crystal & space group & functional & remark & result \\
\hline
Zn(0001)/CaO(110) interface & - & ML-r²SCAN+rVV10 & this method failed a lab check & equilibrium contact angle 2 deg \\
beryllium mercury selenide Be₃HgSe₄ & P4̄3m & ML-r²SCAN+rVV10 and r²SCAN & - & square of the maximum thickness-mode electromechanical coupling factor 0.34 % \\